| Crystal | Symmetry | Theory | Result |
|---|---|---|---|
| RaBiPO5 | P-1 | ML-r2SCAN | longitudinal sound speed 3.25 km/s |
| Pm6Zr3Ta3Te2As6O48 | R3 | ML-r2SCAN | hole mass (in the ab plane) 17.2 m_e |